Learned estimates of DFT results for materials that may not exist.

ML-r2SCAN with HSE06 band edges gives fluorine replacing oxygen in titanium dioxide (TiO2) [Pbca, no. 61] (in the growth that favours it most) (remark: further charges may be stable) a formation energy for E_F in the middle of the band gap of -1.58 eV.
ML-r2SCAN+rVV10 with HSE06 band edges predicts that sulfur replacing phosphorus in O3PSb [P2_1/c, no. 14] (in the growth that favours it most) (remark: further charges may be stable) has a formation energy for E_F in the middle of the band gap of 2.75 eV.
ML-r2SCAN with HSE06 band edges gives lanthanum replacing gallium in AlGaN2 [R3m, no. 160] (in the growth that favours it most) (remark: further charges may be stable) a formation energy for E_F in the middle of the band gap of 3.25 eV.
ML-r2SCAN with HSE06 band edges gives sulfur replacing phosphorus in platinum diphosphide (PtP2) [Pnnm, no. 58] (in the growth that favours it most) (remark: further charges may be stable) a formation energy for E_F in the middle of the band gap of 0.49 eV.
ML-r2SCAN+rVV10 with HSE06 band edges predicts that W vacancy in Ga4WSe4O [Pnnm] (in the growth that favours it most) (remark: further charges may be stable) has a formation energy for E_F in the middle of the band gap of 2.68 eV.
ML-r2SCAN with HSE06 band edges gives Nb on Hf's site in Ca2Al2Hf2O9 [Pbcn] (in the growth that favours it most) (remark: further charges may be stable) a formation energy for E_F in the middle of the band gap of 0.52 eV.
an ML model of the study of a defect (r2SCAN+rVV10, against HSE06's band edges) gives a vacancy on the sulfur sublattice in iron thioaluminate (FeAl2S4) [Fd-3m, no. 227] (remark: further charges may be stable) a formation energy of the defect with the Fermi level at mid-gap, under growth conditions that favour it of 2.19 eV.
ML-r2SCAN with HSE06 band edges gives O vacancy in Ba3SnSi2O8 [C2] (in the growth that favours it most) (remark: further charges may be stable) a formation energy for E_F in the middle of the band gap of 2.02 eV.